Estimates from a network trained on simulations:

Hf-Nb-Al-Fe compound Hf7NbAl6Fe in P2/c, no. 13 / ML-r²SCAN / G: 71 GPa
C8H8F2 in P21/c / ML-r2SCAN+rVV10 / G: 5.5 GPa
In2As2Te in R-3m, no. 166 / ML-r2SCAN+rVV10 / G: 20.3 GPa
Ba-Au-In compound BaAu10In in Pmmm, no. 47 / ML-r²SCAN / G: 20.4 GPa
Zn2SiO4 in C2/c, no. 15 / ML-r²SCAN / G: 38.1 GPa
magnesium zirconium nitride MgZrN2 in R-3m, no. 166 / ML-r²SCAN / G: 133 GPa
CrCs2AsSeS4 in Pnma, no. 62 / ML-r2SCAN+rVV10 / G: 9.5 GPa
manganese sulfide Mn2S in Pnnm, no. 58 / ML-r²SCAN / G: 39.6 GPa
gallium cobalt sulfide GaCo3S6 in R3, no. 146 / ML-r2SCAN+U / G: 72 GPa
potassium zirconium oxide K4ZrO4 in P-1, no. 2 / ML-r²SCAN / G: 14.3 GPa
Ga-Sc-Pt-Cu compound GaScPtCu in Amm2, no. 38 / ML-r²SCAN / G: 50 GPa
Rb2WO6Te in R3m, no. 160 / ML-r²SCAN / G: 19.7 GPa
Ti3Sc2CN4 in P-42m, no. 111 / ML-r²SCAN / G: 191 GPa
SrIr2AsGa in P4/nmm, no. 129 / ML-r²SCAN / G: 53 GPa
Cs-Pt-Al compound CsPt2Al2 in P4_1, no. 76 / ML-r²SCAN / G: 18.8 GPa
Zr2CoC2 in C2/c / ML-PBEsol / G: 108 GPa